Estimated by a model fitted to DFT

1. SrF$_2$(111) [Fm$\bar{3}$m] covered by Ti$_3$SiC$_2$(0001) [P6$_3$/mmc]: ML-r2SCAN+rVV10 (remark: this method failed a lab check: work of separation) work of separation 0.96 J/m²
2. TiN(100) [Fm$\bar{3}$m] covered by Cr$_2$AlC(10$\bar{1}$0) [P6$_3$/mmc]: ML-r2SCAN+rVV10 work of separation 1.27 J/m²
3. I4/mcm W2B(211) on Pnma LaAsTe(001): ML-r2SCAN+rVV10 (remark: this method failed a lab check: work of separation) work of separation 2.19 J/m²
4. TiO$_2$(110) [P4$_2$/mnm] covered by Cu$_3$Au(110) [Pm$\bar{3}$m]: ML-r2SCAN+rVV10 (remark: this method failed a lab check: work of separation) work of separation 1.06 J/m²
5. Hf$_2$Si(001) [I4/mcm] covered by Nb$_3$S$_4$(10$\bar{1}$0) [P6$_3$/m]: ML-r2SCAN+rVV10 work of separation 2.7 J/m²
6. Tl(0001)/orthorhombic perovskite-structured LaScO$_3$(001): ML-r2SCAN+rVV10 (remark: this method failed a lab check: a work of adhesion's change between two substrates) work of separation 0.59 J/m²
7. Co$_2$MnSn(110) [Fm$\bar{3}$m] covered by Mo$_2$N(001) [I4$_1$/amd]: ML-r2SCAN+rVV10 work of separation 3.49 J/m²
8. Cmcm TaB(001) on Pmmn Cu3Sn(021): ML-r2SCAN+rVV10 work of separation 3.63 J/m²
9. Pt$_2$Si(112) [I4/mmm] covered by AuSn(10$\bar{1}$1) [P6$_3$/mmc]: ML-r2SCAN+rVV10 work of separation 2.04 J/m²
10. NbB(010) [Cmcm] covered by Ti$_2$AlN(10$\bar{1}$0) [P6$_3$/mmc]: ML-r2SCAN+rVV10 work of separation 2.49 J/m²
11. PdTe$_2$(0001) [P$\bar{3}$m1] covered by V$_3$Sb(111) [Pm$\bar{3}$n]: ML-r2SCAN+rVV10 work of separation 2.94 J/m²
12. Ca(100) [Fm$\bar{3}$m] covered by AlB$_2$(10$\bar{1}$1) [P6/mmm]: ML-r2SCAN+rVV10 work of separation 1.94 J/m²
13. Pm-3m PrCd(100) on Pnma La2TiO5(100): ML-r2SCAN+rVV10 (remark: this method failed a lab check: work of separation) work of separation 1.84 J/m²
14. Mg$_3$Nb$_6$O$_{11}$(11$\bar{2}$0) [P$\bar{3}$m1] covered by Cu(110) [Fm$\bar{3}$m]: ML-r2SCAN+rVV10 (remark: this method failed a lab check: work of separation) work of separation 1.53 J/m²
15. Ga$_2$O$_3$(100) [C2/m] covered by ScPt$_3$(110) [Pm$\bar{3}$m]: ML-r2SCAN+rVV10 (remark: this method failed a lab check: work of separation) work of separation 1.36 J/m²
16. BaI$_2$(001) [Pnma] covered by VH$_2$(111) [Fm$\bar{3}$m]: ML-r2SCAN+rVV10 (remark: this method failed a lab check: work of separation) work of separation 0.37 J/m²
17. V$_3$Sb(110) [Pm$\bar{3}$n] covered by MnSb(10$\bar{1}$0) [P6$_3$/mmc]: ML-r2SCAN+rVV10 work of separation 3.63 J/m²
18. I4/mcm W5Si3(100) on Fm-3m Pb(100): ML-r2SCAN+rVV10 work of separation 1.83 J/m²
19. Cmcm ZrGe2(010) on Cmmm BiTi8O7(010): ML-r2SCAN+rVV10 work of separation 2.02 J/m²
20. CuAlO$_2$(01$\bar{1}$2) [R$\bar{3}$m] covered by Cu$_3$Au(100) [Pm$\bar{3}$m]: ML-r2SCAN+rVV10 (remark: this method failed a lab check: work of separation) work of separation 1.42 J/m²
21. InVO$_4$(010) [Cmcm] covered by SrIn$_2$O$_4$(100) [Pnma]: ML-r2SCAN+rVV10 work of separation 1.65 J/m²
22. SbI$_3$(01$\bar{1}$2) [R$\bar{3}$] covered by La$_2$BiO$_2$(101) [I4/mmm]: ML-r2SCAN+rVV10 (remark: this method failed a lab check: work of separation) work of separation 1.27 J/m²
23. ZrAl$_3$(001) [I4/mmm] covered by Sn(101) [I4$_1$/amd]: ML-r2SCAN+rVV10 work of separation 1.86 J/m²
24. Cu$_2$ZnSiTe$_4$(001) [I$\bar{4}$2m] covered by PdSe$_2$(001) [Pbca]: ML-r2SCAN+rVV10 work of separation 0.56 J/m²